At the ML-r²SCAN, averaged at 300 K, over all directions level, Nb2VZnAu2N6 (P-1) shows a mean hole effective mass m_h* of 0.9 m_e.

At the ML-r²SCAN level, CaLa2NiO6 (P21/c) shows a valence-band hole effective mass of 4 m_e.

According to ML-r²SCAN+rVV10, AsH25C13NO3 (P64) has a valence-band hole effective mass of 14 m_e.

At the ML-r²SCAN level, BaRuF6 (P42/mcm) shows a valence-band hole effective mass of 24 m_e.

According to ML-r²SCAN+U, PbCoGe2O6 (C2/c) has a valence-band hole effective mass of 11 m_e.

At the ML-r²SCAN level, Y3ScAl2N6 (P-3m1) shows a valence-band hole effective mass of 0.7 m_e.

At the ML-r²SCAN+rVV10 level, C24H22ClNO3 (P1) shows a valence-band hole effective mass of 13 m_e.

According to ML-r²SCAN+rVV10, KBaGaCl4 (P21/m) has a valence-band hole effective mass of 1.9 m_e.

At the ML-r²SCAN level, Cu6Cd3Sn3Se4S8 (Cm) shows a valence-band hole effective mass of 0.9 m_e.

According to ML-r²SCAN+rVV10, CaMnTe2 (R3m) has a valence-band hole effective mass of 1.0 m_e.

At the ML-r²SCAN+rVV10 level, RbK3Tl4F8 (R-3m) shows a valence-band hole effective mass of 2.7 m_e.

At the ML-r²SCAN+rVV10 level, Rb2Th2TlGa2Br14 (Pc) shows a valence-band hole effective mass of 5 m_e.